Approximate values from a learned model for possibly hypothetical materials (not simulated directly)

rubidium neptunium fluoride (Rb$_{2}$NpF$_{6}$) [P$\bar{3}$1m, No. 162], (0001)-oriented surface, from the bulk band edges / ML-r2SCAN / E$_{vac}$ − E$_{VBM}$: 4.73 eV